Compound  Symmetry  Functional  ρλ along the worst axis [×10⁻¹⁶ Ω m²]
Ti2ZnSn9  P4/mmm, no. 123  ML-r2SCAN meta-GGA  20.8
Sc4SbS2Se  P2/m, no. 10  ML-r2SCAN meta-GGA  26.9
Sc3IrTi  Cmcm, no. 63  ML-r2SCAN meta-GGA  48.9
BaY5Bi6  C2/m, no. 12  ML-r2SCAN+rVV10  52
LuPdSn3  Cmmm, no. 65  ML-r2SCAN meta-GGA  57
La2Sn4PdAu  Amm2, no. 38  ML-r2SCAN meta-GGA  44.0
La4Y6Fe8C13  C2/m  ML-r2SCAN meta-GGA  111
Zr10GaGeIr5  P1, no. 1  ML-r2SCAN meta-GGA  39.7